The numbers that follow are not calculations or measurements: all are machine-learned estimates of what the specified method would give. Some random noise has been added.

Method: surrogate HSE06; property: interstitial trapping energy; structure: interstitial F added to the Mg3V cluster in diamond-cubic germanium (remark: all defects neutral); value: 3.8 eV.
Density functional theory with surrogate HSE06 puts the pairing energy for neutral defects (positive if bound) for Fe on Ge's site next to H on Si's site in zinc-blende SiGe (F-43m, an ordered alloy) at about 1.33 eV.
The entry for the complex formed when an extra Mn atom between lattice sites joins a vacancy decorated with two P on adjacent substitutional sites in germanium records the surrogate HSE06 incremental binding energy (separate cluster and interstitial minus the combined complex, all neutral) as 4.3 eV.
Property: trap binding energy (last interstitial only, all species neutral, positive if trapped); system: a monovacancy with two Be substituted in its first shell in diamond-cubic Ge (Fd-3m, no. 227) after capturing an extra Mo atom between lattice sites; surrogate HSE06 value: 2.7 eV.
We consider a single MgSb2V defect in Si-I, for which the surrogate HSE06 overall cluster binding energy (all species neutral, positive when more stable than the fully separated parts) is 5.61 eV.
